These calculated values have been blurred a little, so none is exact

When substitutional B on the C sublattice next to P on the Si site in 4H-SiC is calculated with approximate HSE06, the energy gain upon B_C(0) + P_Si(+1) → B_C–P_Si(+1) is 0.88 eV. We ran approximate HSE06 on a single W atom replacing Hf and a vacancy on the Hf sublattice side by side in HfZrO4 in Pc (an ordered alloy) (remark: some electrons of W_Hf–v_Hf(-7) may be the host's own; W_Hf–v_Hf(-7) may not be converged; W_Hf–v_Hf can rearrange into a lower defect; some electrons of W_Hf(-3) may be the host's own; v_Hf can rearrange into a lower defect; a level of W_Hf–v_Hf may be missing) and found that its defect-pair binding energy for W_Hf(-3) + v_Hf(-4) → W_Hf–v_Hf(-7) is -1.09 eV.